Neural-network predictions for materials that may not exist (not simulated directly).

With ML-r2SCAN with HSE06 band edges, we obtain for a substitutional fluorine impurity at the sulfur site (F_S) in orthorhombic AgGaS2 [Pna21, no. 33] (in the growth that favours it most) (remark: further charges may be stable) a defect formation energy at mid-gap of 1.06 eV.

With ML-r2SCAN with HSE06 band edges, we obtain for Ga on Ge's site in GeO2 [P3121] (in the growth that favours it most) (remark: further charges may be stable) a defect formation energy at mid-gap of 1.65 eV.

With ML-r2SCAN+rVV10 with HSE06 band edges, we obtain for a substitutional magnesium impurity at the gallium site (Mg_Ga) in orthorhombic CuGaLa2Se5 [Cmc21, no. 36] (in the growth that favours it most) (remark: further charges may be stable) a defect formation energy at mid-gap of 0.31 eV.

With an ML model of the study of a defect (r2SCAN, against HSE06's band edges), we obtain for interstitial H in InAl2P3 [Cc] (remark: further charges may be stable) an E_form (mid-gap Fermi level, growth conditions favoring the defect) of 1.91 eV.

With ML-r2SCAN+rVV10 with HSE06 band edges, we obtain for a mercury antisite on the magnesium site (Hg_Mg) in orthorhombic HgMgS2 [Pmn21, no. 31] (in the growth that favours it most) (remark: further charges may be stable) a defect formation energy at mid-gap of 0.01 eV.

Calculations on a substitutional palladium impurity at the silver site (Pd_Ag) in orthorhombic AgK2S4Sb [Pnn2, no. 34] (in the growth that favours it most) with ML-r2SCAN+rVV10 with HSE06 band edges (remark: further charges may be stable) yield a defect formation energy at mid-gap of 0.86 eV.

With ML-r2SCAN with HSE06 band edges, we obtain for an indium-site vacancy (V_In) in monoclinic Al6As4GaInN4 [P21/c, no. 14] (in the growth that favours it most) (remark: further charges may be stable) a defect formation energy at mid-gap of 3.32 eV.

Calculations on a substitutional dysprosium impurity at the strontium site (Dy_Sr) in orthorhombic O4SnSr2 [Cmce, no. 64] (in the growth that favours it most) with ML-r2SCAN with HSE06 band edges (remark: further charges may be stable) yield a defect formation energy at mid-gap of -0.12 eV.